Surrogate-model predictions for real and hypothetical materials (not calculations).

## tetragonal K2 Mn1 O7 Si2 [P-42_1m]
ML-PBEsol+U results
static k value: 7.0